Neural-network predictions for known or invented materials (not first-principles results):

compound, symmetry, method, r²SCAN energy gap without spin-orbit interaction [eV]
BaMgCl₆, P-31c, ML-r2SCAN meta-GGA, 2.89
C₁₆H₁₀Cl₂V₂O₄, P2₁/c, ML-r2SCAN meta-GGA, 1.91
Bi₂CuScTe₅, Cmc2₁, ML-r2SCAN meta-GGA, 0.50
Ca₃Be₂MnSi₂P₆O₂₀, P-3c1, ML-r2SCAN meta-GGA, 4.10
Ba3Ga2N4, R-3, ML-r2SCAN meta-GGA, 1.81
Li3PO4, Pbcm, ML-r2SCAN meta-GGA, 6.77
Mn₂Cu₄Sn₉O₂₄, P1, ML-r2SCAN meta-GGA, 0.53
Ba₄Sb₃O₁₀(PO₄), P1, ML-r2SCAN meta-GGA, 2.96